Estimates, from a fitted model

Each compound, then its ML-estimated volume per atom V₀ [Å³]
K2NaAsO4 (space group Pmn21) = 16.22
Ho2VAg12As9 = 19.20
Hf0.9Ti0.1N = 11.40
BiTe2H12C6Cl3 = 14.44
HfCuO2 = 13.09
K8Ca6As3Br7O14 = 21.1
V2Te2H16Si5As2O10 = 12.65
NaGdPt3Pb6O14 = 15.16
Al2NbKS6 = 23.7
Tl2Hg(GeO3)2 = 16.79
CdVCl6 = 24.2
GeC8Cl4O2 = 19.09
TaSm2LiO6 = 12.39
Mn3GeInOSe = 17.58
CdY3B = 24.2
CsH6C10Br6N2 = 18.00
VNa4Rb6Si3F27 = 15.56
SnH7C3ClS = 13.01
K0.5Li1.5Pd3OF12 (space group R-3m) = 12.61
Co3N2H4O10 = 9.86
Fe8Y21Sb7C12 = 19.55
YCoSn = 20.3
Ga2In2Ca = 23.5
SrCo4As12 = 17.39